# Neural-network predictions for possibly hypothetical materials

C16H16N2O4 (space group P21, no. 4)
functional: ML-r²SCAN and HSE06
static dielectric constant ε_0: 3.85

WSrO4 (space group Pbcn, no. 60)
functional: ML-r2SCAN
static dielectric constant ε_0: 9.9

UKCl6 (space group C2/c, no. 15)
functional: ML-r²SCAN+U+rVV10 and HSE06
static dielectric constant ε_0: 6.17

ordered SnTe0.875Se0.125 (space group R3m, no. 160)
functional: ML-r²SCAN and r²SCAN+rVV10
static dielectric constant ε_0: 115

NbAlO4 (space group Pnc2, no. 30)
functional: ML-r2SCAN
static dielectric constant ε_0: 21.7

CrMgO4 (space group P2/c, no. 13)
functional: ML-HSE06
static dielectric constant ε_0: 15.8

CoAlBCl8 (space group P63/mcm, no. 193)
functional: ML-r²SCAN+U and HSE06
static dielectric constant ε_0: 4.33

Na(SiH4ON2)Cl·H2O (space group C2)
functional: ML-r²SCAN and r²SCAN+rVV10
static dielectric constant ε_0: 4.51

Zn3Y2(VO4)4 (space group C2)
functional: ML-r2SCAN
static dielectric constant ε_0: 13.1

Hf15MnO32 (space group P1, no. 1)
functional: ML-r²SCAN+U and HSE06
static dielectric constant ε_0: 17.7

SrSi2O5 (space group Pna21, no. 33)
functional: ML-HSE06
static dielectric constant ε_0: 7.4

AlRaSiH (space group P3m1, no. 156)
functional: ML-r2SCAN
static dielectric constant ε_0: 18.3

ScYLa2O6 (space group P-42m, no. 111)
functional: ML-r2SCAN
static dielectric constant ε_0: 31.0

NiTiTeO6 (space group P21)
functional: ML-r²SCAN+U and HSE06
static dielectric constant ε_0: 16.5

BeSiAs2 (space group Pna21)
functional: ML-r²SCANh
static dielectric constant ε_0: 10.1

K3NaLi4P4O14 (space group R-3)
functional: ML-r²SCAN, with HSE06's ε∞
static dielectric constant ε_0: 6.6

HfGeO4 (space group I41md, no. 109)
functional: ML-r²SCAN+U and HSE06
static dielectric constant ε_0: 31.7

Ag4Al2Cs2B2S9 (space group P-1, no. 2)
functional: ML-r2SCAN
static dielectric constant ε_0: 8.2

AlScGeO (space group R-3m, no. 166)
functional: ML-r2SCAN
static dielectric constant ε_0: 26.8

In3Al3SiS8 (space group C2)
functional: ML-r²SCAN and r²SCAN+rVV10
static dielectric constant ε_0: 21.5

Ba3Si2Te6Pt5O32 (space group P1, no. 1)
functional: ML-r2SCAN
static dielectric constant ε_0: 12.6

HfZrSeS5 (space group Pm)
functional: ML-r²SCAN+rVV10 and HSE06
static dielectric constant ε_0: 10.1

Zr4Ca4Ge7BO28 (space group P1, no. 1)
functional: ML-r²SCAN and HSE06
static dielectric constant ε_0: 14.5

BaCN2 (space group C222)
functional: ML-r²SCANh
static dielectric constant ε_0: 9.0

SrCa2Lu6O12 (space group P63)
functional: ML-r²SCAN+D4
static dielectric constant ε_0: 19.7

CsI (space group Pm-3m, no. 221)
functional: ML-r2SCAN
static dielectric constant ε_0: 7.0

RhTe6I3 (space group R-3c, no. 167)
functional: ML-r²SCAN and r²SCAN+rVV10
static dielectric constant ε_0: 24.3

C6H6CaCl2N2Ni (space group Pc, no. 7)
functional: ML-r²SCAN and r²SCAN+rVV10
static dielectric constant ε_0: 4.67

Be2TeS (space group R3m)
functional: ML-r²SCAN and r²SCAN+rVV10
static dielectric constant ε_0: 7.8

CsVF4 (space group P4/mmm)
functional: ML-r²SCAN+U and HSE06
static dielectric constant ε_0: 7.0

HoTeF (space group P4/nmm)
functional: ML-r2SCAN
static dielectric constant ε_0: 18.7

Cu2CsBr3 (space group Cmcm, no. 63)
functional: ML-r²SCAN and r²SCAN+rVV10
static dielectric constant ε_0: 6.9